ML estimates for materials that may not exist (not first-principles results)

ML-DFT (r2SCAN) predicts that hexagonal gadolinium hydroxide has a longitudinal sound speed of 4.70 km/s.
ML-DFT (r2SCAN) predicts that Ba3 Ca4 Na1 Sn6 in Immm has a longitudinal sound speed of 3.74 km/s.
ML-DFT (r2SCAN) gives Hf7ScNi8 in Pm-3m a longitudinal sound speed of 4.30 km/s.
ML-r2SCAN+U gives Ce2 Mo2 O18 S13 Zr2 in P1 a longitudinal sound speed of 4.32 km/s.
ML-DFT (r2SCAN) predicts that Zr3AgS in Cmcm has a longitudinal sound speed of 5.05 km/s.
ML-DFT (r2SCAN) gives MnIrAs2 in Pmc21 a longitudinal sound speed of 4.33 km/s.
ML-r2SCAN+U predicts that Cu3O2(BO3) in Pbam has a longitudinal sound speed of 5.67 km/s.
ML-r2SCAN+U predicts that MnCoRuO6 in P312 has a longitudinal sound speed of 7.65 km/s.
ML-DFT (r2SCAN) gives O8 Pu1 Rb4 Y3 in R-3m a longitudinal sound speed of 5.11 km/s.
ML-DFT (r2SCAN) predicts that Ge1 Rh1 S1 in Pbca has a longitudinal sound speed of 6.13 km/s.
ML-DFT (r2SCAN) gives Mn1 Tl2 in Fddd a longitudinal sound speed of 2.47 km/s.
ML-r2SCAN+U predicts that C1 Fe2 O12 P3 in P6_3/m has a longitudinal sound speed of 5.98 km/s.
ML-DFT (r2SCAN) predicts that Ba7 O19 Os4 in C2/m has a longitudinal sound speed of 4.43 km/s.
ML-DFT (r2SCAN) gives Al19 Ca1 Zn1 in I4/mmm a longitudinal sound speed of 6.50 km/s.
ML-DFT (r2SCAN) gives In5 Ni2 Rh1 Y9 Zn10 in R-3 a longitudinal sound speed of 4.34 km/s.
ML-DFT (r2SCAN) predicts that Al6 Ba12 In1 in Im-3 has a longitudinal sound speed of 2.70 km/s.
ML-DFT (r2SCAN) predicts that Ga11 Pt1 Y1 in C2/m has a longitudinal sound speed of 3.83 km/s.
ML-DFT (r2SCAN) predicts that Mn2 O7 Sm2 in P2_1 has a longitudinal sound speed of 6.82 km/s.
ML-r2SCAN+U gives Cu1 N1 O6 W1 in P1 a longitudinal sound speed of 3.76 km/s.
ML-DFT (r2SCAN) predicts that Hf5 Nb1 Si4 in R3 has a longitudinal sound speed of 5.26 km/s.
ML-DFT (r2SCAN) predicts that Au2 Ga1 In1 Sr1 in P4/nmm has a longitudinal sound speed of 3.20 km/s.
ML-DFT (r2SCAN) predicts that Mn1 P2 Rh6 in Cm has a longitudinal sound speed of 5.58 km/s.
ML-DFT (r2SCAN) predicts that Ga4 La2 Ta1 Zn3 in P-4m2 has a longitudinal sound speed of 4.35 km/s.
ML-DFT (r2SCAN) predicts that Ca4 Ni3 Pt1 Rb1 in Aem2 has a longitudinal sound speed of 3.44 km/s.